Machine-learning estimates, not calculations

According to ML-r2SCAN+rVV10, Ti3Se4(10-10)/LiPd(0001) has a W_sep of 1.69 J/m².